Rough figures, taken from calculations and perturbed at random

When a substitutional Si impurity at the In site neighboring a substitutional Si impurity at the In site in bixbyite In2O3 is calculated with approximate HSE, the pairing energy (neutral defects, positive means attraction) is 0.75 eV.
When O at an interstitial site neighboring a substitutional P impurity at the Si site in zincblende Si0.5Ge0.5 (an ordered alloy) is calculated with approximate HSE (remark: P_Si–O_i(+1) can rearrange into a lower defect; P_Si(+1) can rearrange into a lower defect), the pairing energy (P_Si⁺ + O_i⁰ → (P_Si–O_i)⁺, positive means attraction) is -0.1 eV.
When a C self-interstitial neighboring a substitutional Cl impurity at the C site in 4H-SiC is calculated with approximate HSE (remark: Cl_C–C_i(0) has rearranged away from the named sites), the pairing energy (neutral defects, positive means attraction) is 4.35 eV.
When Ge on Si's site next to interstitial N in diamond cubic Si in Fd-3m is calculated with approximate HSE, the pairing energy (Ge_Si⁰ + N_i⁺ → (Ge_Si–N_i)⁺, positive means attraction) is -0.32 eV.
When an O vacancy neighboring a substitutional Ag impurity at the Zn site in B4 ZnO is calculated with approximate HSE, the pairing energy (neutral defects, positive means attraction) is 2.06 eV.
We ran approximate HSE on H at an interstitial site neighboring a substitutional F impurity at the N site in wurtzite GaN in P6_3mc and found that its pairing energy (Fermi level at the conduction band minimum, positive means attraction) is 1.53 eV.
When a substitutional N impurity at the O site neighboring a substitutional As impurity at the Si site in alpha-quartz SiO2 in P3_221 is calculated with approximate HSE, the pairing energy (Fermi level at the valence band maximum, positive means attraction) is -0.56 eV.
When a N vacancy neighboring a substitutional C impurity at the N site in sinoite (Si2N2O) is calculated with approximate HSE (remark: C_N–v_N can rearrange into a lower defect; v_N can rearrange into a lower defect), the pairing energy (C_N⁻ + V_N⁻ → (C_N–V_N)²⁻, positive means attraction) is -0.64 eV.
When a substitutional Ti impurity at the Hf site neighboring a substitutional C impurity at the O site in HfO2 in Pca2_1 is calculated with approximate HSE, the pairing energy (C_O²⁻ + Ti_Hf⁰ → (C_O–Ti_Hf)²⁻, positive means attraction) is 0.51 eV.
When a Ga vacancy neighboring an As-on-Ga antisite in zincblende GaAs is calculated with approximate HSE (remark: As_Ga–v_Ga can rearrange into a lower defect; v_Ga can rearrange into a lower defect), the pairing energy (As_Ga⁺ + V_Ga³⁻ → (As_Ga–V_Ga)²⁻, positive means attraction) is 0.73 eV.
We ran approximate HSE on a zinc divacancy in zincblende ZnSe in F-43m (remark: v_Zn–v_Zn can rearrange into a lower defect) and found that its pairing energy (V_Zn²⁻ + V_Zn⁻ → (V_Zn–V_Zn)³⁻, positive means attraction) is 0.04 eV.
We ran approximate HSE on a substitutional Y impurity at the Hf site neighboring a substitutional La impurity at the Zr site in ordered Hf0.5Zr0.5O2 in Pc (an ordered alloy) (remark: the host may rearrange around La_Zr–Y_Hf(+2); the host may rearrange around La_Zr(+1); the host may rearrange around Y_Hf(+1)) and found that its pairing energy (La_Zr⁺ + Y_Hf⁺ → (La_Zr–Y_Hf)²⁺, positive means attraction) is 0.98 eV.
When an Al vacancy neighboring a substitutional Ge impurity at the Al site in wurtzite AlN is calculated with approximate HSE (remark: v_Al can rearrange into a lower defect), the pairing energy (Ge_Al⁺ + V_Al²⁻ → (Ge_Al–V_Al)⁻, positive means attraction) is 1.61 eV.
When a substitutional Mg impurity at the Zr site neighboring a substitutional C impurity at the O site in monoclinic ZrO2 is calculated with approximate HSE, the pairing energy (C_O²⁺ + Mg_Zr²⁻ → (C_O–Mg_Zr)⁰, positive means attraction) is 1.67 eV.
We ran approximate HSE on interstitial O next to interstitial O in hexagonal La2O3 in P-3m1 and found that its pairing energy (O_i²⁻ + O_i⁰ → (O_i–O_i)²⁻, positive means attraction) is -0.04 eV.
We ran approximate HSE on an O self-interstitial neighboring a substitutional C impurity at the Al site in α-Al2O3 in R-3c (remark: the host may rearrange around C_Al–O_i(+3)) and found that its pairing energy (C_Al²⁺ + O_i⁺ → (C_Al–O_i)³⁺, positive means attraction) is 1.47 eV.
When N on B's site next to N on B's site in h-BN in P63/mmc is calculated with approximate HSE, the pairing energy (neutral defects, positive means attraction) is 0.28 eV.
When Zr on Ga's site next to interstitial O in β-Ga2O3 in C2/m is calculated with approximate HSE, the pairing energy (Zr_Ga⁺ + O_i⁰ → (Zr_Ga–O_i)⁺, positive means attraction) is 0.32 eV.
We ran approximate HSE on a C self-interstitial neighboring a substitutional Ge dopant in C in Fd-3m and found that its pairing energy (Ge_C⁰ + C_i⁺ → (Ge_C–C_i)⁺, positive means attraction) is 1.06 eV.
When H at an interstitial site neighboring a substitutional Te impurity at the As site in CuAu-I ordered In0.5Ga0.5As (an ordered alloy) is calculated with approximate HSE (remark: the host may rearrange around Te_As–H_i(0)), the pairing energy (neutral defects, positive means attraction) is 0.93 eV.
When a substitutional Nb impurity at the W site neighboring a substitutional N impurity at the S site in tungstenite (WS2) in P6_3/mmc is calculated with approximate HSE, the pairing energy (N_S⁰ + Nb_W⁻ + h⁺ → (N_S–Nb_W)⁰, positive means attraction) is 0.4 eV.
When a substitutional Zn impurity at the Sn site neighboring a substitutional Ta impurity at the Sn site in rutile SnO2 in P4_2/mnm is calculated with approximate HSE, the pairing energy (neutral defects, positive means attraction) is 3.06 eV.
When H at an interstitial site neighboring a substitutional F impurity at the S site in 2H-MoS2 is calculated with approximate HSE, the pairing energy (F_S⁰ + H_i⁰ → (F_S–H_i)⁰, positive means attraction) is 1.67 eV.